formula & space group & case & theory & remark & result \\
\hline
NaThTaO5 & P4/nmm & - & ML-r²SCAN & - & mean electron mass 0.91 m_e \\
Hf10Sc10Te19S19 & P42/n & (001) surface & an ML model of the study of adsorption in HSE06 (starting from r²SCAN+rVV10's structures) & - & adsorption energy of S by HSE06 0.44 eV \\
Ba2HfNi2Se4S & Pnma & (001) surface & ML-r²SCAN & - & work function 3.84 eV \\
amorphous Si77Mg16Mo7 oxide & - & - & ML-r²SCAN+rVV10 & a learned potential made the glass & Young's modulus 69 GPa \\
SrCuF$_4$ & Cmc2$_1$ & - & ML-r²SCAN & - & mean electron mass 8.7 m_e \\
Y$_9$Ga$_2$NiO$_{21}$ & Cmcm & - & ML-r²SCAN & - & hole mass 4.9 m_e \\
Mg$_3$Sb$_2$(0001) grown on Ca$_2$Pt$_3$O$_8$(0001) & - & - & ML-r²SCAN+rVV10 & this method failed a lab check & work of separation 2.24 J/m² \\
InClO$_2$ (2L) & - & - & ML-r²SCAN+rVV10 & this method failed a lab check & work of separation 0.342 J/m² \\
YAlN$_2$ & Pna2$_1$ & - & ML-r²SCAN & - & bulk modulus 144 GPa \\
Zr$_{12}$In$_4$SiC$_3$ & P4/mmm & - & ML-r²SCAN & - & plasma frequency 2.43 eV \\
Ca$_2$TiO$_4$ & I4/mmm & substitutional Y impurity at the Ti site (Y$_{Ti}$) & an ML model of the study of a defect (r²SCAN, against HSE06's band edges, with one trapped carrier's self-interaction removed) & further charges may be stable & defect's formation energy in mid-gap, under the growth that favours it 1.60 eV \\
SrZr$_{0.75}$Hf$_{0.25}$O$_3$/LaYO$_3$, strained to Y$_{0.5}$Bi$_{0.5}$Sc$_{0.5}$Lu$_{0.5}$O$_3$ (001) & - & - & an ML model of a dielectric-dependent hybrid + SOC & this method failed a lab check & electron barrier from the first layer into the second 1.39 eV \\
La$_8$AsP$_3$S$_4$ & R-3m & - & ML-r²SCAN+rVV10 & - & estimated band gap 0.00 eV \\
Y$_2$MgS$_4$ & Cmc2$_1$ & - & ML-r²SCAN & - & mean lattice thermal conductivity with one isotope of each element at 300 K by the Boltzmann equation in r2SCAN 2.82 W/(m K) \\
Al$_{0.6875}$Ga$_{0.3125}$As/Si$_{0.75}$Ge$_{0.25}$, strained to GaAs (001) & - & - & ML-HSE06 + SOC & this method failed a lab check & hole barrier from the first layer into the second -0.44 eV \\
ScAl$_3$(111) on Mg$_3$BN$_3$(10-10) & - & - & ML-r²SCAN+rVV10 with HSE06 band edges & this method failed a lab check & electron barrier 0.71 eV \\
amorphous Si63P22Ca15 oxide & - & - & ML-r²SCAN+rVV10 & a learned potential made the glass & Young's modulus 58 GPa \\
KTi4V2Ni2Ir2 & Ama2 & - & ML-r²SCAN & - & plasma frequency 2.11 eV \\
Hg$_{0.5625}$Cd$_{0.4375}$Se/In$_{0.8125}$Al$_{0.1875}$As, strained to InP (001) & - & - & ML-HSE06 + SOC & this method failed a lab check & hole barrier from the first layer into the second -0.24 eV \\
Sr$_2$Ba(SeO$_3$)$_3$ & P-1 & - & ML-r²SCAN and HSE06 & - & electronic permittivity 2.99 \\
NiSn$_3$ & P-6m2 & - & ML-r²SCAN & - & estimated band gap 0.00 eV \\
Fm-3m Ag(100) on Fm-3m KH(100), fit 2 & - & - & ML-r²SCAN+rVV10 with HSE06 band edges & this method failed a lab check & electron barrier 1.20 eV \\
amorphous HfO$_2$ with a W$_3$Rh metal gate & - & - & ML-r²SCAN & a learned potential made the glass & unrelaxed work of separation 2.73 J/m² \\
amorphous 55.1ZnO-23.2Ta$_2$O$_5$-21.7Bi$_2$O$_3$ (mol%) & - & - & ML-r²SCAN+rVV10 & a learned potential made the glass & density 7.74 g/cm³ \\